Machine-learning estimates, not calculations

Pm-3m MgPd(100) on Pm-3m LuPd(110)
functional: ML-predicted r2SCAN+rVV10
work of interfacial separation: 3.2 J/m2

hexagonal YSi2(10-11) with a tetragonal Mo2N(101) overlayer
functional: ML-predicted r2SCAN+rVV10
work of interfacial separation: 3.9 J/m2

hexagonal ScB2(11-20) with a tetragonal CuAu(101) overlayer
functional: ML-predicted r2SCAN+rVV10
work of interfacial separation: 3.3 J/m2

cubic HfN(100) with a hexagonal Ti(0001) overlayer
functional: ML-predicted r2SCAN+rVV10
work of interfacial separation: 3.7 J/m2

monoclinic CuAl(11-2) with a cubic Ni(111) overlayer
functional: ML-predicted r2SCAN+rVV10
work of interfacial separation: 3.7 J/m2

I41/amd Sn(100) on F-43m TbNiSb(110)
functional: ML-predicted r2SCAN+rVV10
remark: this method failed a lab check: work of separation
work of interfacial separation: 1.5 J/m2

P63/mmc BaNiO3(10-10) on Fm-3m Li2O(111)
functional: ML-predicted r2SCAN+rVV10
work of interfacial separation: 0.7 J/m2

cubic Li(110) with a tetragonal V3B2(201) overlayer
functional: ML-predicted r2SCAN+rVV10
work of interfacial separation: 2.1 J/m2

tetragonal ThOTe(001) with a cubic NbN(100) overlayer
functional: ML-predicted r2SCAN+rVV10
remark: this method failed a lab check: work of separation
work of interfacial separation: 0.8 J/m2

Ga(010) on Si-ended Ti3SiC2(0001) (312 MAX structure)
functional: ML-predicted r2SCAN+rVV10
remark: this method has passed no lab check, and failed one on pairs that react
work of separation (WoS): 2.1 J/m2

cubic K2PtCl6(110) with a cubic HoAuSn(110) overlayer
functional: ML-predicted r2SCAN+rVV10
work of interfacial separation: 1.5 J/m2

P-6m2 MoP(10-11) on R-3m RbTbSe2(0001)
functional: ML-predicted r2SCAN+rVV10
remark: this method failed a lab check: work of separation
work of interfacial separation: 0.4 J/m2

trigonal Ag2F(10-10) with a trigonal HfTe2(0001) overlayer
functional: ML-predicted r2SCAN+rVV10
work of interfacial separation: 0.7 J/m2

tetragonal NbP(001) with a trigonal ZrTe2(0001) overlayer
functional: ML-predicted r2SCAN+rVV10
work of interfacial separation: 2 J/m2

Fm-3m Ni(110) on I4/m Nb5Se4(100)
functional: ML-predicted r2SCAN+rVV10
work of interfacial separation: 1.8 J/m2

P42/nmc Nb4O5(100) on Cmcm Y3Ge4(001)
functional: ML-predicted r2SCAN+rVV10
work of interfacial separation: 2.6 J/m2

hexagonal Ru(0001) with a cubic ScPt3(111) overlayer
functional: ML-predicted r2SCAN+rVV10
work of interfacial separation: 4.3 J/m2

cubic InAs(110) with a tetragonal NbPd3(112) overlayer
functional: ML-predicted r2SCAN+rVV10
remark: this method failed a lab check: work of separation
work of interfacial separation: 2 J/m2

cubic TbN(100) with a hexagonal Li3N(11-20) overlayer
functional: ML-predicted r2SCAN+rVV10
work of interfacial separation: 1.4 J/m2

Fm-3m HoTe(100) on Pm-3m KMgF3(100)
functional: ML-predicted r2SCAN+rVV10
remark: this method failed a lab check: work of separation
work of interfacial separation: 0.5 J/m2

tetragonal FePt(001) with a hexagonal Ti2AlN(10-10) overlayer
functional: ML-predicted r2SCAN+rVV10
work of interfacial separation: 3 J/m2

tetragonal MoO2(100) with a cubic Cu(110) overlayer
functional: ML-predicted r2SCAN+rVV10
work of interfacial separation: 1.3 J/m2

Fm-3m NiSi2(110) on Fd-3m ZrMo2(110)
functional: ML-predicted r2SCAN+rVV10
work of interfacial separation: 4.1 J/m2

tetragonal AgAlS2(101) with a cubic KZnF3(110) overlayer
functional: ML-predicted r2SCAN+rVV10
work of interfacial separation: 1.1 J/m2

orthorhombic ZnGeN2(010) with a cubic LaRh2(110) overlayer
functional: ML-predicted r2SCAN+rVV10
remark: this method failed a lab check: work of separation
work of interfacial separation: 2.5 J/m2

cubic VN(100) with a cubic ScRh3(111) overlayer
functional: ML-predicted r2SCAN+rVV10
work of interfacial separation: 2.7 J/m2

tetragonal FeNi(001) with a cubic PtAl(110) overlayer
functional: ML-predicted r2SCAN+rVV10
work of interfacial separation: 3.4 J/m2

monoclinic LiTa3O8(110) with a cubic K3OI(100) overlayer
functional: ML-predicted r2SCAN+rVV10
work of interfacial separation: 0.9 J/m2

P-6m2 NbN(10-10) on I-42d CdSnAs2(110)
functional: ML-predicted r2SCAN+rVV10
remark: this method failed a lab check: work of separation
work of interfacial separation: 0.7 J/m2

orthorhombic ScAlO3(001) with a monoclinic Ag2ZnSiO4(010) overlayer
functional: ML-predicted r2SCAN+rVV10
work of interfacial separation: 1.9 J/m2

hexagonal MnTe(10-10) with a cubic Ag(111) overlayer
functional: ML-predicted r2SCAN+rVV10
remark: this method failed a lab check: work of separation
work of interfacial separation: 0.8 J/m2

Fd-3m PrMg2(111) on Fm-3m Pd(110)
functional: ML-predicted r2SCAN+rVV10
work of interfacial separation: 4.2 J/m2